Approximate values from a learned model for real and hypothetical materials (not first-principles results)

Compound  Space group  Case  Functional  Remark  Result
Pd4ZrRh3  P4/mmm  -  ML-DFT (r2SCAN)  -  minimum plasma frequency 3.7 eV
Gd2Ni2O5  P21/c, No. 14  -  ML-r2SCAN+U  -  net spin moment 0.00 Bohr magnetons per atom
a-Si74N26 (ρ = 2.550 g/cm³)  -  -  ML-r2SCAN+rVV10  a learned potential made the glass; the potential biases the coordination  average CN 4
SrCa2LiN  P4/mmm, No. 123  -  ML-r2SCAN+rVV10  -  imaginary dielectric function ε2 (interband only) at 0.5 eV 25
FY3In4  P4/mmm  -  ML-DFT (r2SCAN)  -  C12 49 GPa
Ge3Te2Se  Pmmn, No. 59  -  ML-hybrid DFT (HSE06)  -  predicted minimum direct band gap 0.5 eV
B19F14N2  P-1  -  ML-r2SCAN+rVV10 shifted to the HSE06 gap  -  direct absorption onset at α = 1 μm⁻¹ 2.6 eV
NbW2B4  Immm, No. 71  -  ML-DFT (r2SCAN)  -  C44 229 GPa
Cu2IOF5  Cc  -  ML-r2SCAN+rVV10  -  maximum local moment m_max 0.6 Bohr magnetons
LaNi3CuAl  P2/m, No. 10  -  ML-DFT (r2SCAN)  -  reflectivity at the dip wavelength 51 %
ordered La3Mg1.2Zn1.8Ti2  Pnma, No. 62  -  ML-DFT (r2SCAN)  -  imaginary dielectric function ε2 (interband only) at 1 eV 47
Rh6AuGa5  Cmmm  -  ML-DFT (r2SCAN)  -  real part of the relative permittivity at 633 nm 3
ScCoCuGa  F-43m, No. 216  -  ML-DFT (r2SCAN)  -  reflectance trough wavelength 431 nm
Al7S10  R32, No. 155  -  ML-DFT (r2SCAN)  -  vib. free energy (600 K) -81 meV per atom
Hf7PbS2O14  P1, No. 1  -  ML-DFT (r2SCAN)  -  sub-bandgap reflectance 0.16
SrRh2SnP  I4mm, No. 107  -  ML-DFT (r2SCAN)  -  imaginary dielectric function ε2 (interband only) at 1.5 eV 18
Cs2InMg3  Fmmm, No. 69  -  ML-DFT (r2SCAN)  -  imaginary dielectric function ε2 (interband only) at 2 eV 9
ordered Sr0.5Ca0.5InGaO4  P4122, No. 91  -  ML-r2SCAN+U  -  in-plane (ab) hole effective mass 4 m₀
CeBiTeSF2  I-4m2, No. 119  -  ML-r2SCAN+rVV10 and r2SCAN  -  polaronic binding energy of a conduction electron 50 meV
Li2ZnF4  Pnma  -  ML-DFT (r2SCAN)  -  maximum phonon frequency 589 cm-1
CrMo3O12  P21, No. 4  -  ML-r2SCAN+rVV10  -  atomization energy per atom 5.4 eV/atom
ordered Mg0.5Cd0.5Te0.25Se0.75  C2, No. 5  lithium dopant on a magnesium site (Li(Mg)), defect formation energy minimized over growth conditions  ML-r2SCAN+rVV10 with HSE06 band edges  further charges may be stable  E_form at the VBM (q = -1) 1.6 eV
C2/m As2Te3(100) on P4/nmm NdSF(001)  -  -  ML-r2SCAN+rVV10 with HSE06 band edges  4f levels left out  CBO (As2Te3 − NdSF) 0.3 eV
BaNiF5  C2/c, No. 15  -  ML-r2SCAN with spin–orbit coupling  -  conduction-band spin splitting 0 meV